Every entry in this file is a machine-learned estimate of what the listed functional would return, not a calculated or measured result. Some random noise has been added.

Estimated capture energy (drop in energy on adding one neutral interstitial to the neutral cluster) for the dopant-decorated vacancy B2V in germanium after capturing an extra Ag atom between lattice sites (ML-estimated HSE06): about 4.1 eV.
Our ML-estimated HSE06 estimate of the neutral-pair binding energy (positive when the pair is more stable than its separate neutral parts) for germanium with a substitutional Se atom sitting right next to a substitutional Pd atom is 2.5 eV.
What does ML-estimated HSE06 give for the defect-pair binding energy (all species neutral, positive for attraction) of the nearest-neighbour configuration of a single Cr interstitial and a single Sr atom replacing Si in SiGe, ordered as zinc blende (the real alloy is random)? 2.3 eV.
Method: ML-estimated HSE06; property: binding energy of the added interstitial; structure: a vacancy decorated with one Mg on adjacent substitutional sites in Ge (Fd-3m) after capturing interstitial S (remark: all defects neutral); value: 2.8 eV.
Our ML-estimated HSE06 estimate of the defect-pair binding energy for a pair of adjacent defects in SiGe (F-43m) comprising As occupying one Ge site and one O atom in place of a host Ge atom (remark: all defects neutral) is 0.4 eV.
System: interstitial Mn as a nearest neighbour of an extra C atom between lattice sites in Si (Fd-3m) (remark: all defects neutral); functional: ML-estimated HSE06; defect-defect binding energy: 1.4 eV.
The predicted pair dissociation energy (energy needed to split the neutral pair into isolated neutral defects) for Sc substituting for Ge with Sr at a site normally held by Ge as its nearest neighbour in SiGe, ordered as zinc blende (the real alloy is random), using ML-estimated HSE06, is about 1.14 eV.
With ML-estimated HSE06, the pair dissociation energy (energy needed to split the neutral pair into isolated neutral defects) for the 1NN complex of a single Ta atom replacing Ge with the Co_i defect in SiGe, ordered as zinc blende (the real alloy is random) is 1.1 eV.
